ML estimates for possibly hypothetical materials:

| formula | space group | system | theory | remark | result |
|---|---|---|---|---|---|
| Be1 Se2 Zn1 | No. 122 | zinc-on-beryllium antisite (Zn_Be), optimal growth conditions for forming the defect | ML-r2SCAN+rVV10 with HSE06 band edges | further charges may be stable | formation energy with Fermi level in mid gap 0.11 eV |
| Ag6 Al3 Ni26 P2 Zn1 | No. 187 | - | ML-r2SCAN | - | plasma frequency 2.98 eV |
| yttrium aluminum oxide glass (Al/(Y+Al) = 0.37) | - | - | ML-r2SCAN+rVV10 | a learned potential made the glass | density 4.51 g/cm³ |
| Pt₅Se₄(001)/Cr₃C₂(001) | - | - | ML-r2SCAN+rVV10 | this method failed a lab check | work of separation 2.64 J/m² |